## Sc6V7C12 (space group R-3)
ML-DFT (r2SCAN) results
predicted band gap: 0.0 eV

## K3V5SO13 (space group #12)
ML-DFT (r2SCAN) results
predicted band gap: 1.4 eV